These calculated values have been blurred a little, so none is exact

4H-SiC, interstitial C / approximate HSE06 / +2/+1 level, VBM-referenced 1.24 eV
polar orthorhombic HfO2, 1NN complex of the Sr-on-Hf substitution with Y at a site normally held by Hf / approximate HSE06 (remark: the host may rearrange around Sr_Hf–Y_Hf(+2); the host may rearrange around Sr_Hf–Y_Hf(+1)) / ε(+2/+1) − E_V 0.62 eV
β-Ga2O3, interstitial Li atom next to Fe substituting for Ga / approximate HSE06 / transition level for +1/0 relative to the VBM 3.15 eV
wurtzite GaN, nitrogen interstitial / approximate HSE06 / (+1/0) level measured from the valence band maximum 2.1 eV
α-quartz SiO2 (P3221), F_O substitutional defect as a nearest neighbour of a single Si vacancy / approximate HSE06 (remark: F_O–v_Si(-3) may not be converged) / energy of the -2/-3 transition above the valence band top 4.93 eV
quartz-type GeO2, Al_Ge substitutional defect directly beside the Y-on-Ge substitution / approximate HSE06 (remark: Al_Ge–Y_Ge can rearrange into a lower defect) / 0/-1 charge-state transition energy above the VBM 2.74 eV
rhombohedral LaAlO3 (R-3c), complex of a F_O substitution and the lanthanum vacancy / approximate HSE06 / transition level above valence band (-1/-2) 0.65 eV
HfSiO4 (I41/amd), vacancy on the O sublattice in the first coordination shell of one Al atom in place of a host Si atom / approximate HSE06 / -2/-3 ionization level above the VBM 7.04 eV
diamond, H at an interstitial site adjacent to Be at a site normally held by C / approximate HSE06 / transition level above valence band (0/-1) 0.93 eV
cubic In2O3, O_i-O_i complex / approximate HSE06 / +2/+1 ionization level above the VBM 0.71 eV
α-Al2O3, vacancy on the Al sublattice and La substituting for Al on neighbouring sites / approximate HSE06 (remark: La_Al–v_Al(-3) may not be converged; La_Al–v_Al can rearrange into a lower defect) / -1/-3 ionization level above the VBM 2.19 eV
diamond cubic Si (Fd-3m), complex of an As atom occupying a Si site and a Ni atom at an interstitial site / approximate HSE06 (remark: As_Si–Ni_i(0) is lower with its parts further apart) / transition level above valence band (+1/0) 1.47 eV
2H-AlN, C substituting for N directly beside a vacancy left by a missing Al atom / approximate HSE06 (remark: C_N–v_Al(-4) may not be converged; C_N–v_Al can rearrange into a lower defect) / transition level for -3/-4 relative to the VBM 4.74 eV
monoclinic ZrO2, Cl_O-Sr_Zr complex / approximate HSE06 / location of ε(+4/+3) above the valence band edge 0.3 eV
crystalline InGaZnO4, with Ga and Zn ordered in rows, nearest-neighbour pair of N occupying one O site and an empty Ga lattice site / approximate HSE06 (remark: the host may rearrange around N_O–v_Ga(+1); the host may rearrange around N_O–v_Ga(0)) / +1/0 thermodynamic level (from VBM) 1.88 eV
β-Si3N4, one Ti atom in place of a host Si atom with the Si vacancy as its nearest neighbour / approximate HSE06 (remark: Ti_Si–v_Si(0) can rearrange into a lower defect; the host may rearrange around Ti_Si–v_Si(0); the host may rearrange around Ti_Si–v_Si(-1); Ti_Si–v_Si can rearrange into a lower defect) / transition level above valence band (0/-1) 1.13 eV